Q: What does ML-r²SCAN give for tetragonal Ba4SrMgNi4Ge10O30 (space group I-42m)?
A: The mh is 17.1 m₀.

Q: What does ML-r²SCAN with HSE06 band edges give for a Nb3Au contact to BeTe(001) (remark: this method failed a lab check)?
A: The n-type Schottky barrier height is 1.93 eV.

Q: What does ML-r²SCAN+rVV10 give for orthorhombic Sr3Ag2 (space group Cmcm)?
A: The predicted electronic band gap is 0.00 eV.

Q: What does ML-r²SCAN give for tetragonal MnNiAl4 (space group I41/amd)?
A: The ωp is 4.64 eV.

Task: estimate the ML-r²SCAN+rVV10 result for hexagonal Y6IrSb2 (space group P-62m).
Answer: E_form -0.91 eV/atom

Q: What does ML-r²SCAN give for monoclinic C7H7Br2N(001) (space group P21/c) (from the bulk band edges)?
A: The ionisation energy is 5.90 eV.

Task: estimate the ML-HSE06 result for orthorhombic In3ScS6 (space group Pnnm).
Answer: predicted electronic band gap 2.10 eV

Q: What does ML-r²SCAN+rVV10 give for Sn(100) on YF3(010) (β-YF3 structure) (remark: this method failed a lab check)?
A: The work of separation is 0.28 J/m².

Q: What does ML-r²SCAN+rVV10 give for tetragonal AgTcO4(112) with a cubic ScAl3(110) overlayer (remark: this method failed a lab check)?
A: The work of separation is 3.76 J/m².

Task: estimate the ML-r²SCAN result for the (212) surface of Li5MnN2 (space group Pmmm).
Answer: E_surf 0.63 J/m²

Task: estimate the ML-r²SCAN+rVV10 result for tetragonal MnPd(101) with a cubic Nb3Al2C(100) overlayer (remark: this method failed a lab check).
Answer: work of separation 3.20 J/m²

Task: estimate the ML-r²SCAN result for cubic MnCu4In (space group F-43m) (remark: without LO-TO splitting).
Answer: highest phonon wavenumber at q = 0 (without LO–TO splitting) 283 1/cm